Machine-learning estimates, not calculations

surrogate r2SCAN run on rutile GeO2, S on interstitial sites with charge 0 finished: diffusion barrier = 0.82 eV
estimated HSE06 run on 3C-SiC [F-43m], antimony atom occupying a silicon site beside a Ge_Si substitution finished: binding energy (positive if they attract) (between neutral defects) = -0.08 eV
estimated HSE06 run on α-Al2O3 [R-3c], interstitial Cl next to interstitial O (remark: shallow levels aren't counted) finished: +3/+2 charge-state transition energy above the VBM = 0.12 eV
ML-HSE06 run on cubic BAs, N on As's site next to interstitial C finished: Fermi-level-dependent binding energy at the conduction band's bottom = 1.85 eV
ML-estimated HSE06 run on wurtzite GaN, Li on the Ga site beside a Ba_Ga substitution (remark: shallow levels aren't counted) finished: energy of the -1/-2 transition below the conduction band bottom = 1.56 eV
estimated HSE06 run on monoclinic HfO2, one Mn atom in an interstitial position with the As-on-Hf substitution as its nearest neighbour finished: pair binding energy (As_Hf(-1) + Mn_i(-1) → As_Hf–Mn_i(-2)) = 1.18 eV
ML-predicted HSE06 run on zinc-blende GaAs [F-43m], C at an As site paired with a Ta atom occupying a Ga site finished: binding energy (positive if they attract) (C_As(-1) + Ta_Ga(+1) → C_As–Ta_Ga(0)) = 0.41 eV
estimated HSE06 run on monoclinic ZrO2 [P21/c], vacancy left by a missing Zr atom with the Sn-on-Zr substitution as its nearest neighbour finished: complex binding energy with E_F at mid-gap = 0.27 eV